InPrTe$_{2}$ (space group R-3m) by ML-r2SCAN+rVV10 => B$_{0}$ 33 GPa
As$_{2}$Se$_{2}$S (space group P2$_{1}$/c) by ML-r2SCAN+rVV10 => B$_{0}$ 21 GPa
C$_{11}$H$_{12}$N$_{2}$SeS (space group P-1) by ML-r2SCAN+rVV10 => B$_{0}$ 12 GPa
CaAl3Ge (space group I4mm) by ML-r2SCAN+rVV10 => B$_{0}$ 65 GPa